Approximate values from a learned model for materials that may not exist (not calculations):

| Formula | Functional | Remark | Interfacial cleavage energy [J/m^2] |
|---|---|---|---|
| film of RuAl(110) on Bi₂O₃(010) | ML-r2SCAN+rVV10 | this method failed a lab check | 1.18 |
| Cr(110) on W-ended W2B(001) (CuAl2 structure) | ML-r2SCAN+rVV10 | this method failed a lab check | 5.22 |
| film of In(101) on TeO₂(101) | ML-r2SCAN+rVV10 | this method failed a lab check | 0.56 |
| film of Sn(100) on Sr-terminated SrSnO₃(010) | ML-r2SCAN+rVV10 | this method failed a lab check | 0.62 |